Machine-learning estimates, not calculations

CuPd(110)–La2SiO5(100) interface / ML-r2SCAN+rVV10 (remark: this method failed a lab check: a work of adhesion's change between two substrates) / work of separation 1.1 J m⁻²
I4/mmm Pt2Si(101) on R-3m CuAlO2(01-12) / ML-r2SCAN+rVV10 (remark: this method failed a lab check: work of separation) / work of separation 0.98 J m⁻²
Ti(10-10) [P63/mmc] deposited on TiB(001) [Pnma] / ML-r2SCAN+rVV10 / work of separation 5.58 J m⁻²
P4/mmm CoPt(101) on Pnma PtSi(011) / ML-r2SCAN+rVV10 / work of separation 3.08 J m⁻²
Ta3AlC2(0001) [P63/mmc] deposited on SrO(100) [Fm-3m] / ML-r2SCAN+rVV10 (remark: this method failed a lab check: work of separation) / work of separation 1.14 J m⁻²
Pd3Sn(111) [Pm-3m] deposited on ThSe(100) [Fm-3m] / ML-r2SCAN+rVV10 / work of separation 2.22 J m⁻²
TiS2(0001) [P-3m1] deposited on AlN(0001)A [P63mc] / ML-r2SCAN+rVV10 / work of separation 1.62 J m⁻²
Xe(111) [Fm-3m] deposited on Cs2ZrCl6(111) [Fm-3m] / ML-r2SCAN+rVV10 / work of separation 0.14 J m⁻²
HfZrO4(001) [P-1] [baddeleyite (001)] deposited on Ca3Ti2O7(110) [Cmc21] / ML-r2SCAN+rVV10 / work of separation 2.24 J m⁻²
PtSi(101) [Pnma] deposited on NbSi2(0001) [P6222] / ML-r2SCAN+rVV10 / work of separation 3.42 J m⁻²
LaSn3(100) [Pm-3m] deposited on ErSb(100) [Fm-3m] / ML-r2SCAN+rVV10 / work of separation 1.07 J m⁻²
MoSi2(110) [I4/mmm] deposited on MoP(10-10) [P-6m2] / ML-r2SCAN+rVV10 / work of separation 2.31 J m⁻²
ZrN(100) [Fm-3m] deposited on Mo3Ge(100) [Pm-3n] / ML-r2SCAN+rVV10 / work of separation 2.9 J m⁻²
Ti5Se4(110) [I4/m] deposited on HfO2(10-1) [P21/c] / ML-r2SCAN+rVV10 (remark: this method failed a lab check: work of separation) / work of separation 1.23 J m⁻²
Ni3C(01-12) [R-3c] deposited on BN(111)A [F-43m] / ML-r2SCAN+rVV10 (remark: this method failed a lab check: work of separation) / work of separation 3.16 J m⁻²
BaS(100) [Fm-3m] deposited on RbLaS2(0001) [R-3m] / ML-r2SCAN+rVV10 / work of separation 0.19 J m⁻²
NaAlF4(010) [Cmcm] deposited on SnF3(100) [Fm-3m] / ML-r2SCAN+rVV10 / work of separation 0.3 J m⁻²
ScSb(100) [Fm-3m] deposited on Cu2GeTe3(121) [Imm2] / ML-r2SCAN+rVV10 / work of separation 0.66 J m⁻²
Cu(001)–Ta2C(01−12) interface / ML-r2SCAN+rVV10 (remark: this method has passed no lab check, and failed one on pairs that react) / work of separation 3.5 J m⁻²
C2/m TaSb2(001) on F-43m CdTe(110) / ML-r2SCAN+rVV10 (remark: this method failed a lab check: work of separation) / work of separation 1.12 J m⁻²
P21/m HfS3(001) on Fddd Sc2S3(001) / ML-r2SCAN+rVV10 / work of separation 0.45 J m⁻²
ZnTe(110) [F-43m] deposited on BaBiO3(010) [C2/m] / ML-r2SCAN+rVV10 / work of separation 0.85 J m⁻²
AuSn4(001) [Ccce] deposited on Ag2GeS3(010) [Cmc21] / ML-r2SCAN+rVV10 (remark: this method failed a lab check: work of separation) / work of separation 0.77 J m⁻²
Im-3m W(110) on Fm-3m PtIn2(111) / ML-r2SCAN+rVV10 / work of separation 2.7 J m⁻²